Output of a DFT surrogate for real and hypothetical materials (not calculations).

[ML-HSE] La2Be26Si7P28 in R3: ε_inf = 9.6
[ML-r2SCAN+rVV10 with HSE06 band edges] InSe3 in P1, Se_In center (remark: further charges may be stable): (+/0) thermodynamic transition level above the valence band edge = 0.47 eV
[ML-r²SCAN] Pd6Se2Al in C2/m: incompressibility = 121 GPa
[ML-r²SCAN] W2B/CdSe(000-1) Schottky contact: specific interfacial energy = 1.86 J/m^2
[ML-r²SCAN] Fe4As6O21 in P-62c: incompressibility = 59 GPa
[ML-HSE] Be6BPO4N4 in Pnma: estimated bandgap = 6.69 eV
[ML-HSE] SnCa2O4 in I-42d (remark: without LO-TO splitting): top zone-centre optical mode = 683 cm-1
[ML-r2SCAN+rVV10] amorphous Zr51Mg32Ta17 oxide (remark: a learned potential made the glass): mass density (ρ) = 5.56 g/cm3